Estimates for ideal, clean interfaces

| Compound | Method | Remark | Work of separation [J m-2] |
|---|---|---|---|
| Li(110) in contact with Al₂O₃(01−12) (corundum structure) | ML-predicted r2SCAN+rVV10 | this method failed a lab check: a work of adhesion's change between two substrates | 1.22 |
| Cmcm MgTi₂O₅(001)/Pmc2₁ AlGaN₂(100) [wurtzite (11-20)] interface | ML-predicted r2SCAN+rVV10 | - | 1.53 |
| Fm-3m NdSe(100)/P4/nmm ZrS(001) interface | ML-predicted r2SCAN+rVV10 | - | 0.91 |
| Fm-3m Pt(111) on Cmcm YGe(010) | ML-predicted r2SCAN+rVV10 | - | 3.78 |
| Fd-3m Si(100) on I4/mcm Ba3TiS5(001) | ML-predicted r2SCAN+rVV10 | - | 1.1 |
| I4/mmm WSi₂(001)/P6₃/mmc Re(10-10) interface | ML-predicted r2SCAN+rVV10 | - | 4.97 |
| P4₂/mnm CrO₂(101)/C2/m Ta₂Te₃(20-1) interface | ML-predicted r2SCAN+rVV10 | - | 0.65 |
| Fm-3m YB₁₂(111)/I4/mcm Ir₃Si(101) interface | ML-predicted r2SCAN+rVV10 | - | 5.31 |
| Fm-3m Co(100)/I4/mcm W₅Si₃(100) interface | ML-predicted r2SCAN+rVV10 | - | 3.18 |
| I4₁/amd TiO₂(101)/Cmcm CaPtO₃(110) interface | ML-predicted r2SCAN+rVV10 | - | 1.94 |
| I4/mcm Co₂B(101)/Pm-3m AuZn(110) interface | ML-predicted r2SCAN+rVV10 | - | 3.01 |
| Fd-3m LaMg2(111) on Pnma CoB(001) | ML-predicted r2SCAN+rVV10 | - | 3.8 |
| Pm-3n V3Sn(100) on P63/m Nb3Se4(11-20) | ML-predicted r2SCAN+rVV10 | - | 1.83 |
| P42/nmc Nb4O5(201) on Pnma ZrPtGe(001) | ML-predicted r2SCAN+rVV10 | - | 2.32 |
| Fm-3m PtSn2(110) on Fm-3m DyH2(111) | ML-predicted r2SCAN+rVV10 | - | 1.61 |
| Fd-3m LaRu₂(111)/Pm-3m HfRu(100) interface | ML-predicted r2SCAN+rVV10 | - | 3.37 |